Estimated by a model fitted to DFT

HfO2 in Pca21, 0 state of interstitial Fe atoms, polar orthorhombic by estimated r2SCAN => rate-limiting migration barrier 1.43 eV